Estimates from a network trained on simulations for known or invented materials (not calculations)

Calculations on NaCrO₂ClF (space group I4/m) with ML-r²SCAN+U yield an estimated lowest direct bandgap of 1.55 eV.